Surrogate-model predictions

crystal & space group & system & theory & remark & result \\
\hline
zinc-blende ZnTe & - & complex of Ni substituting for Zn and a V_Te vacancy & ML-predicted HSE06 & - & binding energy (positive if they attract) (Ni_Zn(0) + v_Te(+2) → Ni_Zn–v_Te(+2)) 0.29 eV \\
sinoite (Si2N2O) & - & La-on-Si substitution in the first coordination shell of N substituting for O & ML-predicted HSE06 & - & neutral-state association energy 1.06 eV \\
HfO2 & Pca21 & Cu_i interstitial beside N substituting for O & ML-HSE06 & - & binding energy (attraction positive) for N_O(0) + Cu_i(+2) → N_O–Cu_i(+2) 0.51 eV \\
SiC & F-43m & vanadium migration by the interstitial mechanism, 3C, charge +2 & ML-predicted DFT-HSE06 & - & migration barrier 2.74 eV \\
bixbyite Y2O3 & - & aluminum in place of one yttrium atom paired with a lithium atom at an interstitial site & ML-HSE06 & - & charge-neutral pair binding energy 0.87 eV \\
zinc-blende AlAs & - & first-neighbour pair formed by the Zr-on-Al substitution and the Sn_Al substitutional defect & surrogate HSE06 & shallow levels aren't counted & energy of the +1/0 transition above the valence band top 1.68 eV \\
wurtzite AlN & P63mc & substitutional As on the N site and substitutional C on the Al site side by side & ML-HSE06 & - & association energy for As_N(0) + C_Al(-3) → As_N–C_Al(-3) 2.45 eV \\
diamond cubic Si & - & interstitial Co next to interstitial Co & estimated HSE06 & - & charge-conserving binding energy for Co_i(0) + Co_i(0) → Co_i–Co_i(0) 0.52 eV \\
cubic Sc2O3 & - & complex of As on the O site and W replacing a Sc atom & ML-estimated HSE06 & - & charge-conserving binding energy for As_O(-1) + W_Sc(+1) → As_O–W_Sc(0) 1.37 eV \\
InGaZnO4 & P2/m & P on the Ga sublattice next to the Y-on-In substitution, an ordered alloy & estimated HSE06 & - & fixed-charge binding energy (q = 0) 0.18 eV \\
A-La2O3 & - & nearest-neighbor pair of Hf at a La site and C on the La site & ML-estimated HSE06 & shallow levels aren't counted & -3/-4 charge-state transition energy above the VBM 4.27 eV \\
zinc-blende cadmium telluride & - & interstitial vanadium diffusion, neutral charge state & estimated r2SCAN & - & migration barrier 0.77 eV \\
β-Ga2O3 & C2/m & first-neighbour pair formed by an interstitial H atom and the Ti-on-Ga substitution & estimated HSE06 & - & pair binding energy for a Fermi level at the conduction band's bottom 0.02 eV \\
α-Al2O3 & - & nearest-neighbor pair of Ti substituting for Al and Be substituting for Al & ML-predicted HSE06 & - & association energy for Be_Al(-1) + Ti_Al(+1) → Be_Al–Ti_Al(0) 0.77 eV \\
CaF2 & Fm-3m & interstitial bromine diffusion, fluorite-type, charge -1 & surrogate r2SCAN & - & migration energy 0.79 eV \\
bixbyite In2O3 & Ia-3 & Na atom occupying an In site paired with Sc at an In site & surrogate HSE06 & - & binding energy of the complex formed via Na_In(-2) + Sc_In(0) → Na_In–Sc_In(-2) 0.08 eV \\